Estimated by a model fitted to DFT

[estimated r2SCAN+rVV10] I4/mmm Pt2Si(101) on Pm-3n Nb3Te(110): work of separation = 4.41 J/m²
[estimated r2SCAN+rVV10] Ca(111) bonded to TaN-terminated TaN(0001) (ε-TaN type) (remark: this method has passed no lab check, and failed one on pairs that react): work of separation = 3.31 J/m²
[estimated r2SCAN+rVV10] film of fluorite CaF₂(111) on hexagonal ZnS(0001)B: work of separation = 0.38 J/m²
[estimated r2SCAN+rVV10] film of tetragonal CuInSe₂(101) on tetragonal Cu₂ZnGeSe₄(101): work of separation = 1.4 J/m²
[estimated r2SCAN+rVV10] film of δ-Ni₂Si(001) on fcc Pb(111): work of separation = 2.08 J/m²
[estimated r2SCAN+rVV10] Na(110) bonded to tugarinovite-type MoO₂(1̄01) (remark: this method has passed no lab check, and failed one on pairs that react): work of separation = 1.38 J/m²
[estimated r2SCAN+rVV10] Fm-3m PtSn2(111) on P63/mmc YSF(0001) (remark: this method failed a lab check: work of separation): work of separation = 0.43 J/m²
[estimated r2SCAN+rVV10] film of bcc Cs(100) on cubic KMgF₃(100) (remark: this method failed a lab check: work of separation): work of separation = 0.22 J/m²
[estimated r2SCAN+rVV10] film of tetragonal VNi₃(112) on orthorhombic MoO₃(100) (remark: this method failed a lab check: work of separation): work of separation = 1.86 J/m²
[estimated r2SCAN+rVV10] film of hexagonal MoC(112̄0) on rhombohedral RbHoSe₂(101̄4) (remark: this method failed a lab check: work of separation): work of separation = 1.11 J/m²
[estimated r2SCAN+rVV10] film of trigonal Ti₂O(0001) on antiperovskite Ti₃AlN(111): work of separation = 5.21 J/m²
[estimated r2SCAN+rVV10] film of hexagonal Zn(101̄0) on monoclinic V₂O₅(001) (remark: this method failed a lab check: work of separation): work of separation = 0.97 J/m²
[estimated r2SCAN+rVV10] film of cubic Cu₃TaS₄(100) on orthorhombic Gd₃NbO₇(010): work of separation = 0.94 J/m²
[estimated r2SCAN+rVV10] TiN(001) bonded to lithiophosphate-type Li₃PO₄(110) (remark: this method failed a lab check: a work of adhesion's change between two substrates): work of separation = 0.8 J/m²
[estimated r2SCAN+rVV10] R-3m Ba2PCl(10-14) on P42/ncm AuBr(001): work of separation = 0.43 J/m²
[estimated r2SCAN+rVV10] Cmcm ZrGe2(021) on F-43m SiGe(110) (remark: this method failed a lab check: work of separation): work of separation = 1.88 J/m²
[estimated r2SCAN+rVV10] film of hexagonal Mg(0001) on orthorhombic PdSi(011): work of separation = 1.9 J/m²
[estimated r2SCAN+rVV10] Al(001) on YOF(0001) (rhombohedral oxyfluoride structure) (remark: this method failed a lab check: a work of adhesion's change between two substrates): work of separation = 0.28 J/m²
[estimated r2SCAN+rVV10] TiN(001) on GaN(10−10) (wurtzite structure) (remark: this method failed its lab check): work of separation = 1.23 J/m²
[estimated r2SCAN+rVV10] Pm-3m TiIr3(111) on P3121 GeO2(10-10) (remark: this method failed a lab check: work of separation): work of separation = 3.36 J/m²
[estimated r2SCAN+rVV10] film of orthorhombic PdSi(111) on orthorhombic Ag₂O₃(110) (remark: this method failed a lab check: work of separation): work of separation = 5.27 J/m²
[estimated r2SCAN+rVV10] Fm-3m Ir(110) on P63/mmc Os(0001): work of separation = 5.57 J/m²
[estimated r2SCAN+rVV10] Cr(110) bonded to In₂O₃(112̄0) (corundum type) (remark: this method failed a lab check: a work of adhesion's change between two substrates): work of separation = 3.43 J/m²
[estimated r2SCAN+rVV10] P4/mbm Nb3B2(100) on R-3 Y6WO12(01-12) (remark: this method failed a lab check: work of separation): work of separation = 2.47 J/m²